A fitted model's guesses for known or invented materials (not calculations):

pyrochlore Sm2Tc2O7
functional: ML-r2SCAN meta-GGA
electron effective mass: 1.86 m0

(0001) Sr2Pd6AlP surface (R-3m)
functional: ML-r2SCAN meta-GGA
workfunction: 2.73 eV

Cs4In3AlGe2P8 (Cmc21)
functional: ML-r2SCAN+rVV10
estimated bandgap energy: 1.12 eV

Lu2HfO5 (I-43m)
functional: ML-r2SCAN meta-GGA
shear modulus G: 46.4 GPa

Ba2Sr2CaIn3Ga2 (Imm2)
functional: ML-r2SCAN meta-GGA
formation enthalpy: -0.51 eV/atom

GaN/In0.0625Al0.6875Ga0.25N heterostructure, strained to GaN (10−10)
functional: ML-HSE06 + spin-orbit coupling
remark: this method failed a lab check
ΔEv (first layer relative to the second layer): 0.36 eV

Zr (Im-3m), dilute Sc impurity
functional: ML-r2SCAN meta-GGA
solution energy E_sol (elemental solute reference): 0.16 eV

Bi14Te13S8 (R-3)
functional: ML-r2SCAN+rVV10
effective mass (holes): 0.46 m0